Estimates for ideal, clean interfaces

crystal; method; remark; interface separation energy [J/m2]
Pt(100) (Fm-3m)/Nd2O2S(0001) (P-3m1); ML-r²SCAN+rVV10; this method failed a lab check: work of separation; 1.72
Fm-3m YH2(110) on I41/a BaWO4(101); ML-r²SCAN+rVV10; this method failed a lab check: work of separation; 1.12
SrZrO3(010) (Pnma)/BiInO3(110) (Pna21); ML-r²SCAN+rVV10; -; 1.47
Ta3AlC2(0001) (P63/mmc)/FePt(001) (P4/mmm); ML-r²SCAN+rVV10; -; 5.99